Values estimated by a neural network (not calculations).

Na2Se2 [P63/mmc]; ML-r2SCAN and r2SCAN+rVV10; electronic permittivity 4.8
LaGaP$_{2}$O$_{8}$ [R3]; ML-r2SCAN meta-GGA; electronic permittivity by r2SCAN 3.1
Ca(CH3)2(BH4)2 [Pbcn]; ML-r2SCAN and r2SCAN+rVV10; electronic permittivity 2.5
Sr2Sb2O2Se3 [C2/m]; ML-HSE06 hybrid DFT; electronic permittivity 10